Rough figures, taken from calculations and perturbed at random.

Density functional theory with approximate r²SCAN puts the metastable donor level (0/+1) above E_v for P on Si's site next to P on Si's site in α-quartz SiO2 (P3221) (remark: the host may rearrange around P_Si–P_Si(0)) at about 2.28 eV.
Result for the complex formed by sulfur at the oxygen position and a vacant zinc site in wurtzite zinc oxide (P6_3mc, #186) (remark: S_O–v_Zn can rearrange into a lower defect), approximate HSE06 level, metastable double acceptor level (−2/−1) above E_v: 0.87 eV.
Our approximate r²SCAN estimate of the metastable acceptor level (−1/0) above E_v for the complex formed by silicon at the lanthanum position and a vacant oxygen site in hexagonal lanthana (P-3m1, #164) is 4.5 eV.
Approximate r²SCAN puts the metastable transition level (+3/+4) above E_v for Hf on In's site next to N on O's site in bixbyite In2O3 (Ia-3) (remark: Hf_In–N_O(+3) has rearranged away from the named sites) at about 0.0 eV.
Density functional theory with approximate r²SCAN puts the metastable double acceptor level (−2/−1) above E_v for the complex formed by yttrium at the zirconium position and yttrium at the zirconium position in monoclinic zirconium dioxide at 0.23 eV.
With the approximate HSE06 functional, the metastable acceptor level (−1/0) above E_v for the complex formed by nitrogen at the oxygen position and interstitial copper in α-quartz silica (P3_221, #154) works out to 7.79 eV.
Estimated metastable double donor level (+1/+2) above E_v for the complex formed by fluorine at the oxygen position and germanium at the gallium position in β-gallium(III) oxide (approximate HSE06): about 3.66 eV.
For the complex formed by carbon at the oxygen position and interstitial hydrogen in monoclinic ordered Hf0.5Zr0.5O2 (Pc, #7, compositionally ordered alloy), we find the approximate HSE06 metastable donor level (0/+1) above E_v to be about 3.3 eV.
According to approximate r²SCAN, the metastable acceptor level (−1/0) above E_v for the complex formed by tin at the germanium position and interstitial hydrogen in zincblende Si0.5Ge0.5 (compositionally ordered alloy) equals 0.00 eV.
In this work, the metastable double donor level (+1/+2) above E_v for the complex formed by a vacant gallium site and a vacant oxygen site in β-gallium(III) oxide (C2/m, #12) (remark: a lower state of v_Ga–v_O(+2) may be missing; v_Ga–v_O can rearrange into a lower defect) at the approximate HSE06 level is about 1.44 eV.
Here the metastable acceptor level (−1/0) above E_v for the complex formed by nitrogen at the oxygen position and nitrogen at the oxygen position in rhombohedral perovskite LAO is given by approximate HSE06 as about 2.74 eV.
Evaluating the metastable double acceptor level (−2/−1) above E_v for the complex formed by carbon at the oxygen position and silicon at the hafnium position in monoclinic ordered Hf0.5Zr0.5O2 (Pc, #7, compositionally ordered alloy) with approximate HSE06 gives about 3.86 eV.
The value we adopt for the approximate HSE06 metastable acceptor level (−1/0) above E_v of a vacancy of Ti next to interstitial H in rutile TiO2 (P42/mnm) (remark: sensitive to the host's soft mode; the host may rearrange around v_Ti–H_i(0)) is about 1.21 eV.
For the metastable double donor level (+1/+2) above E_v for the complex formed by oxygen at the arsenic position and oxygen at the arsenic position in zincblende gallium arsenide, the approximate HSE06 value is 0.77 eV.
The value we adopt for the approximate HSE06 metastable double donor level (+1/+2) above E_v of the complex formed by an oxygen-on-nitrogen antisite and interstitial hydrogen in sinoite (disilicon dinitride oxide) (remark: O_N–H_i(+2) is lower with its parts further apart) is 3.38 eV.
